# Output of a DFT surrogate for possibly hypothetical materials (not first-principles results)

Calculations on Mg12Ir6As in Im-3 with ML-DFT-r2SCAN yield a formation enthalpy with spin-orbit coupling of -0.3 eV per atom. Calculations on Li8As2Te in R-3m, no. 166 with ML-r2SCAN+rVV10 yield a Young's modulus of elasticity of 70 GPa.